Rough figures, taken from calculations and perturbed at random.

Checked the approximate r²SCAN (VASP, relaxed) segregation energy from the bulk for Sb substituting for Si in atomic layer 2 of the interface between amorphous Ti0.50Si0.50 and Si (site 4, coordinated by 3 Ti and 3 Si, sample 17) and got about -0.76 eV.
Based on approximate r²SCAN (VASP, relaxed, k points: 4), the segregation energy from the bulk for B substituting for Si in atomic layer 1 of the interface between amorphous Ti0.50Si0.50 and Si (site 1, coordinated by 1 Ti and 4 Si, sample 23) is estimated at about -0.5 eV.
For P for Si in plane 1 (site 1, with 1 Co and 3 Si as neighbours) at a contact of amorphous Co0.50Si0.50 on Si, sample 2, the segregation energy from the bulk expected from approximate HSE06 (Ansatz, unrelaxed, k points: 2) is -0.82 eV.
For the segregation energy from the bulk of silicon contacted by amorphous Ti0.50Si0.50 (sample 8) with In in place of Si at site 3 of plane 5 (4 neighboring Si atoms), approximate HSE06 + SOC yields -0.1 eV.
With approximate r²SCAN (VASP, relaxed, spin orbit: False), the segregation energy from the bulk for the Sb-for-Ge substitution at plane 4, site 3 (1 Ge + 3 Si coordination) in a-Ti0.50(Si,Ge)0.50-on-Si0.5Ge0.5 contact sample 8 is -0.32 eV.
Here the segregation energy from the bulk for silicon contacted by amorphous Pt0.50Si0.50 (sample 3) with P in place of Si at site 1 of plane 3 (4 neighboring Si atoms) is given by approximate r²SCAN (Ansatz, on VASP's structure, k points: 4, spin orbit: False) as -1.00 eV.
For Al replacing Si in atomic plane 1 of the interface between amorphous Ti0.50Si0.50 and Si (site 5, coordinated to 2 Ti and 3 Si, wide sample 9), approximate HSE06 + SOC gives the segregation energy from the bulk as -1.4 eV.
Applied to S for Si in plane 1 (site 1, with 2 Ti and 3 Si as neighbours) at a contact of amorphous Ti0.33Si0.67 on Si, sample 1, approximate r²SCAN (Ansatz, unrelaxed) gives the segregation energy from the bulk as about -0.8 eV.
Approximate HSE06 (VASP, unrelaxed) | P for Si in plane 5 (site 3, with 4 Si as neighbours) at a contact of amorphous Ti0.50Si0.50 on Si, wide sample 3 | segregation energy from the bulk | about -0.24 eV
System: silicon contacted by amorphous Ti0.50Si0.50 (sample 21) with B in place of Si at site 1 of plane 3 (4 neighboring Si atoms); functional: approximate HSE06 + SOC; segregation energy from the bulk: about -0.76 eV.
The segregation energy from the bulk that approximate HSE06 + SOC assigns to silicon contacted by amorphous Ti0.50Si0.50 (sample 13) with B in place of Si at site 1 of plane 5 (4 neighboring Si atoms) is about -0.3 eV.
At the approximate r²SCAN (VASP, relaxed, cells: 2) level, the segregation energy from the bulk for silicon contacted by amorphous Ti0.50Si0.50 (sample 11) with Al in place of Si at site 1 of plane 3 (4 neighboring Si atoms) is about -0.71 eV.
